Machine-learning estimates for known or invented materials:

[ML-r2SCAN with HSE06 band edges] Mg6TiO8 (space group Fm-3m), Cl on O's site (remark: further charges may be stable): (+1/0) charge transition level above the VBM = 4.4 eV
[ML-r²SCAN] K6AmO6(10-11) surface (space group #148): r²SCAN adsorption energy of H2O = -0.9 eV
[ML-r²SCAN] non-crystalline Si0.84Al0.16ON0.613 (remark: a learned potential made the glass): formation energy per atom = -2.1 eV atom⁻¹
[an ML model of a learned potential] amorphous Si81Al14Ti5 oxide: density = 2.2 g/cm3
[ML-r2SCAN+rVV10] HfSiS/1L-MoSi2N4: unrelaxed work of adhesion = 0.3 J/m^2
[ML-r²SCAN] Ti3VRu4 (space group #47): compression modulus = 237 GPa
[ML-r2SCAN+rVV10] MgSe2 (space group #166): electron band mass = 0.3 m_0
[ML-r²SCAN] Li16Ti3Al3Ag2Pt18 (space group #157): shear modulus G = 50 GPa
[ML-r2SCAN+rVV10] ZnAl5Te8 (space group #111), neutral vacancy on the Al sublattice, μ_Al at the Al-rich limit: formation energy E_f = 0.0 eV
[ML-r²SCAN] Rb2ZnGe2O6 (space group #15): predicted energy gap = 3.5 eV
[ML-HSE] CaPd3V4O12 (space group #148): predicted energy gap = 0.7 eV
[ML-r2SCAN+D3] amorphous As36Sb64 (remark: a learned potential made the glass): formation energy per atom = 0.0 eV atom⁻¹
[ML-r²SCAN] Sc6Hf5N9 (space group #160): predicted energy gap = 0.0 eV
[ML-r2SCAN+rVV10] Zr2Ni (110) deposited on Ca4As2O (001) (remark: this method failed a lab check): separation work = 1.7 J/m^2
[ML-r2SCAN with HSE06 band edges] GaAl2P3 (space group #9), substitutional O on the P site (remark: further charges may be stable): (0/−1) charge transition level above the VBM = 1.7 eV
[ML-r2SCANh] La3Lu2BiTe9 (space group Pnma): ε∞ = 11
[ML-r2SCAN with HSE06 band edges] calcium magnesium silicide (CaMgSi) (space group #62), substitutional La on the Ca site (remark: further charges may be stable): (+1/0) charge transition level above the VBM = 0.3 eV
[ML-r²SCAN] W3MnIr4 (space group #139): compression modulus = 315 GPa
[ML-r2SCAN, quasi-harmonic to first order] NPdZr (space group Cmcm): αV/3 at room temperature (r2SCAN) = 8 ×10⁻⁶ K⁻¹
[ML-r²SCAN] RaCd2In3CuSb2 (space group #38): shear modulus G = 15 GPa
[ML-r2SCAN+rVV10 with HSE06 band edges] Nb2CS2/1L-TiS3 (remark: this method failed a lab check): n-type SBH = 0.8 eV
[ML-HSE] Ge8H20Br2MgO6 (space group P-1): ε∞ = 2.9
[ML-r2SCAN with HSE06 band edges] Ta3V2Cu15Se20 (space group #2), substitutional As on the Se site (remark: further charges may be stable): (+1/0) charge transition level above the VBM = 0.1 eV
[ML-HSE06+SOC] Al0.875Ga0.125As/AlAs0.5P0.5 on GaAs(110) (remark: this method failed a lab check): conduction band discontinuity ΔEc (positive if higher in AlAs0.5P0.5) = -0.2 eV